Estimates, from a fitted model

Table. ML-estimated elastic constant c44 [GPa].
H₄Br₀.₂Cl₀.₈N | 9.3
KBr₃ (potassium tribromide) | 4.72
F₃RbSr (Pm3̄m, no. 221) | 16.0
AsIr | 77
Nb3HgTeP3S3 | 33.9
Zr₃Tl | 56
InSbS₄ | 19.0
TiC₀.₁₈₂Ru₀.₇₂₈ (Fm3̄m, no. 225) | 92
Ti2C (Fd-3m) | 88
NiHF | 39.4
Ce5Y3 | 20.5
Pt₀.₉₂Fe₀.₀₈ | 92
Tl₀.₂₅Rb₀.₇₅CdF₃ (Pm3̄m, no. 221) | 18.1
CuNiSn | 53
Ti₀.₉₈Si₀.₀₂O₂ | 96
NiSb₂Se₄ | 13.3
Co₀.₁Ni₀.₉ | 130
Nb₀.₃Cr₂.₇ | 98
Ta1.2Mn1.8 | 110
Mn₃Pr₂(GeO₄)₃ | 54
TbGd6Sn6 | 31.4
HfNi₀.₉₇₉Cu₀.₀₃Sn | 74
KLiMoO4 (P63) | 15.9
Nb₀.₄₄Mo₀.₅₆ | 68